Learned estimates of DFT results

Compound  Space group  System  Theory  Remark  Result
Na3BN2  P21/c  N vacancy  ML-r2SCAN with HSE06 band edges  further charges may be stable  transition level ε(+/0) measured from the VBM 2.70 eV
amorphous La41Hf27Zr21Ti11 oxide  -  -  ML-r2SCAN with HSE06's shift  a learned potential made the glass; this method failed a lab check  estimated Tauc band gap 4.71 eV
tetragonal LuPO$_4$(110)/monoclinic Sc$_2$Si$_2$O$_7$(010) interface  -  -  ML-r2SCAN+rVV10 with HSE06 band edges  -  valence band discontinuity ΔE$_v$ (positive if higher in LuPO$_4$) -0.92 eV
NaScHfO$_4$  Pmc2$_1$  -  ML-r2SCAN+rVV10  -  bulk modulus K 136 GPa
GaHTe  Pbca  (001) facet  ML-r2SCAN+rVV10  -  ionization potential 5.55 eV
ordered In$_{7.5}$Ga$_{2.5}$GeBi$_2$P$_3$  P1  -  ML-DFT (r2SCAN)  -  average linear thermal expansivity at T = 300 K 8.1 10⁻⁶/K
MgO  Fm-3m  In on Mg's site  ML-r2SCAN with HSE06 band edges  further charges may be stable  transition level ε(0/-) measured from the VBM 5.81 eV
Ir(001)/V$_2$C(110)  -  -  ML-r2SCAN+rVV10  this method failed a lab check  reversible work per unit area to separate the interface into two free surfaces 5.53 J/m2